Estimates, from a fitted model

For each compound: ML-estimated volume per atom [Å³ per atom]; ML-estimated melting point [K]; ML-estimated coefficient of thermal conductivity [W/(cm K)]; ML-estimated bulk modulus [GPa]
Ta3LiSr4O12 (#186) 13.09 2000 0.0178 130
NaSe2Ag3 21.9 1100 0.00356 43
BaEu6Ge3Bi6H2O26 14.36 1400 0.0158 90
RuH6AuC4N2F6 11.79 440 0.0145 13
ZnRbAs3O9 14.87 1200 0.0224 50
Re2Cd2H7 10.09 770 0.080 67
CoH8SeO8 9.29 540 0.0151 32
Nd5NiGdO10 13.92 2300 0.0165 150
NdSi3Rh 17.32 1700 0.201 120
Sc2CF2 (P-3m1) 12.67 2000 0.075 110
Al3Ca8 32.8 1000 0.0446 30
In2GeEr2O8 12.59 2000 0.0264 170
GdLi2Fe10 13.60 1400 0.148 110
Mg5P6F18O30 14.89 460 0.0240 16
KIF3 20.2 540 0.0077 18
Cu3GeH6C2O4N 10.91 680 0.0158 29
Cu4Ge3Pd3S12 19.17 1000 0.0236 62
RbBH5C6N3 12.60 660 0.0224 15
Yb5Te2Cu2 27.4 1300 0.0301 43
Cd4DyB3O10 11.88 1500 0.0218 120
K3Nb2Se11 28.7 900 0.0089 18
H10C2S2I2Br4O (#56) 18.20 370 0.0096 9
Ga2La2O19Se4V2 13.65 1100 0.0174 66
CoH7S2C6ClO3 12.24 540 0.0209 15
Sn3Nd4O4 21.7 1700 0.111 74
Rh4Bi8Sr3 26.1 1200 0.085 65
NaK2Si9N13 11.64 1900 0.097 150
Ag2MoS4 23.7 860 0.0130 20
Ni6V5Hf 12.88 1500 0.081 180
Cd2PClO4 14.48 1400 0.0213 70
Ni2MnGe2Se6O 21.7 1000 0.0166 41
Ni2TiMgSm2 20.5 1000 0.055 70